Compound; Space group; Functional; Enthalpy of formation [eV per atom]
Fe2Pt3Sn; Cmmm; ML-r²SCAN; -0.30
Tl2ZrCl6; Fm-3m, no. 225; ML-r²SCAN+rVV10; -1.86
Na4CaHgGe4S12; I4/mmm, no. 139; ML-r²SCAN+rVV10; -0.89
Ti3MoSn2; Cmmm, no. 65; ML-r²SCAN; -0.30
In2AsS; P4/mmm, no. 123; ML-r²SCAN; -0.42
YGe2Si6O; R-3m, no. 166; ML-r²SCAN; -0.65
LaZn2In; Pmma; ML-r²SCAN; -0.46
Li2Cr3TaSe8; P2/m, no. 10; ML-r²SCAN; -0.99
S3P; Pmm2, no. 25; ML-r²SCAN; -0.12
LuGaCd2O6; P21/m; ML-r²SCAN+U+rVV10; -1.99
TlAlGeO4; P31c, no. 159; ML-r²SCAN; -2.18
Y3Rh2; R-3, no. 148; ML-r²SCAN; -0.74